Output of a DFT surrogate for possibly hypothetical materials

According to ML-r2SCAN, the (211) surface of Zn3Ga9Cu12As2Pt4 (Pm-3m) has an electron work function of 4.62 eV.
According to ML-r2SCAN, the (010) surface of In3Pt3Au2N2 (P21/c) has an electron work function of 4.71 eV.
At the ML-r2SCAN level, the Pt2GaSn(001) surface (C2/m, monoclinic) shows an electron work function of 4.38 eV.
At the ML-r2SCAN level, the (012) surface of TaReAs (Pnma) shows an electron work function of 4.35 eV.
At the ML-r2SCAN level, the (201) surface of Sr2Ru2Ge2C (C2/m) shows an electron work function of 3.27 eV.
According to ML-r2SCAN, the (111) surface of MgZn (Fd-3m) has an electron work function of 3.57 eV.
According to ML-r2SCAN, the (10-11) surface of La3Co8Tl2 (P-3m1) has an electron work function of 3.03 eV.
According to ML-r2SCAN, the Ta4Cu4C3(0001) surface (R-3m, rhombohedral) has an electron work function of 4.22 eV.
According to ML-r2SCAN, the Y2Co3Ge(0001) surface (P63/mmc, hexagonal) has an electron work function of 2.72 eV.
At the ML-r2SCAN level, the BaCaLa2(101) surface (P4mm, tetragonal) shows an electron work function of 2.72 eV.
According to ML-r2SCAN, the Sn5O2(110) surface (C2/c, monoclinic) has an electron work function of 4.23 eV.
According to ML-r2SCAN, the MoPd7(101) surface (I4/mmm, tetragonal) has an electron work function of 4.76 eV.